Machine-learning estimates, not calculations

When Si-site Nb with an adjacent Si vacancy, q = +1 in 3C-SiC is calculated with ML-r2SCAN, the migration barrier is 6 eV.